{"formula": "Ti2HfO6", "sg": "P-1", "xc": "ML-r2SCANh", "static εr": 23}
{"formula": "TaRhAl(2 1 0) surface", "sg": "Pnma, No. 62", "xc": "ML-DFT (r2SCAN)", "vacuum work function [eV]": 4.6}
{"formula": "C9H8Se", "sg": "Imm2, No. 44", "xc": "ML-r2SCAN+rVV10", "hole mass [mₑ]": 4}
{"formula": "Li2ZnS2(1 1 0) surface", "sg": "Ibam, No. 72", "case": "from the bulk band edges", "xc": "ML-hybrid DFT (HSE06)", "ionisation energy [eV]": 5.5}
{"formula": "Zn2Si2SbAs3", "sg": "C2", "case": "C on As's site", "xc": "ML-hybrid DFT (HSE06)", "remark": "further charges may be stable", "(-1/0) defect level above the top of the valence band [eV]": 0.0}
{"formula": "Cu4Ge3Bi4Te2S11", "sg": "C2/c, No. 15", "xc": "ML-DFT (r2SCAN)", "predicted Eg [eV]": 0.8}
{"formula": "Ti9Co4Ge", "sg": "I4/mcm, No. 140", "xc": "ML-r2SCAN, quasi-harmonic to first order", "r²SCAN orientation-averaged coefficient of linear thermal expansion at room temperature [×10⁻⁶ K⁻¹]": 9}
{"formula": "Ba2GeO3", "sg": "R3, No. 146", "xc": "ML-DFT (r2SCAN)", "enthalpy of formation [eV per atom]": -2.4}